# Surrogate-model predictions for known or invented materials (not calculations)

We ran ML-r2SCAN+rVV10 shifted to the HSE06 gap on C₉H₁₄N₄NiO₄ (P1̄) and found that its optical constant n at 589 nm is 1.71.
When Sc₂CdS₄ thiospinel is calculated with ML-r2SCAN+rVV10 shifted to the HSE06 gap, the optical constant n at 589 nm is 2.72.
When BiSrO₂Br (Cmcm) is calculated with ML-r2SCAN shifted to the HSE06 gap, the optical constant n at 589 nm is 2.08.
We ran ML-r2SCAN+rVV10 shifted to the HSE06 gap on MoTl₂S₂F₄ (Pmmn) and found that its optical constant n at 589 nm is 2.56.
When Zn₇Ba₆F₂₆ (Immm) is calculated with ML-r2SCAN+U shifted to the HSE06 gap, the optical constant n at 589 nm is 1.54.
When Na₆OS₂ (P3̄m1) is calculated with ML-r2SCAN shifted to the HSE06 gap, the optical constant n at 589 nm is 1.94.
When KAl3In2Sn2S10 (C2/c) is calculated with ML-r2SCAN shifted to the HSE06 gap, the optical constant n at 589 nm is 2.72.
When V₂AgLaO₇ (I4̄m2) is calculated with ML-r2SCAN shifted to the HSE06 gap, the optical constant n at 589 nm is 2.11.